Neural-network predictions for possibly hypothetical materials:

O on F's site in Ba3HfF10 (Cmcm) (in the growth that favours it most) was studied in ML-r2SCAN with HSE06 band edges (remark: further charges may be stable), where its formation energy with Fermi level at valence band top (charge +1) equals -0.28 eV.
Fe_Bi in Bi₈Ca₅ (#12) (in the growth that favours it most) was studied in ML-r2SCAN+rVV10 with HSE06 band edges (remark: further charges may be stable), where its formation energy with Fermi level at valence band top (charge +1) equals 1.78 eV.
Hᵢ in Al₂Ag₂SSe₃ (#5) (in the growth that favours it most) was studied in ML-r2SCAN+rVV10 with HSE06 band edges (remark: further charges may be stable), where its formation energy with Fermi level at valence band top (charge +1) equals 0.44 eV.
Within ML-r2SCAN+rVV10 with HSE06 band edges, Ca_Sc in scandium thiophosphate (ScPS₄) (#142) (in the growth that favours it most) (remark: further charges may be stable) is found to have a formation energy with Fermi level at valence band top (charge +1) of 0.94 eV.